Learned estimates of DFT results for possibly hypothetical materials

Pr7TiZn10Co7Pt12 (P-62m) / ML-DFT-r2SCAN / plasma frequency 2.15 eV
Ag3Sn (#63), (130)-oriented surface / ML-DFT-r2SCAN / adsorption energy of H2O by r2SCAN -0.29 eV